Estimates, from a fitted model

For each compound: ML-estimated thermal conductivity λ [W/(m K)]; ML-estimated volume per atom [Å³]; ML-estimated formation enthalpy [eV/atom]; ML-estimated melting point T_m [K]
HfCoAs (F-43m), 10, 15.66, -0.87, 1978
SrPrMnRuO$_{6}$, 2.5, 12.26, -2.53, 1832
Ta$_{14}$CuS$_{2}$, 2.9, 17.12, -0.28, 2327
P$_{1.97}$As$_{0.03}$S$_{3}$, 2.3, 23.3, -0.24, 576
Sn$_{0.2}$Ge$_{0.8}$, 7.9, 24.6, 0.02, 814
ReHO$_{4}$, 2.6, 13.43, -1.43, 507
Yb4CdAl3 (Pbcm), 15, 25.1, -0.41, 1140
GaSiTe$_{3}$, 1.1, 29.6, -0.30, 886
ZrF$_{6}$, 2.6, 14.49, -3.07, 455
Y$_{2}$NiO$_{4}$, 3.6, 12.10, -3.10, 2236
Li$_{2}$Fe$_{3}$ZrS$_{4}$O$_{15}$, 2.2, 12.50, -1.90, 1085
Mo$_{0.1}$Ru$_{0.9}$O$_{2}$, 12, 10.51, -1.19, 1681
NbOs, 32, 15.95, -0.21, 2761
Zn0.84Be0.04Mg0.12S0.8Se0.2, 3.4, 20.4, -1.08, 1636
Cd2Ge, 12, 22.7, 0.01, 711
TmSbPt, 3.0, 22.7, -1.27, 2011
Y2SiAs, 10, 23.3, -1.28, 2207
Gd$_{2.76}$Fe$_{5}$Pb$_{0.24}$O$_{12}$, 3.7, 12.12, -2.47, 1807
Dy$_{3}$NbS$_{7}$, 0.8, 20.5, -1.92, 1790
La$_{4}$GaInS$_{9}$, 1.1, 24.2, -1.92, 1567
Cl6PbTl4, 0.32, 29.8, -1.10, 635
Sr4GdB3O10, 1.5, 13.62, -3.25, 1780
Cd$_{0.25}$Hg$_{0.75}$Te, 1.1, 33.7, -0.23, 952
ZrBr$_{2}$Cl$_{14}$, 1.0, 28.8, -0.73, 307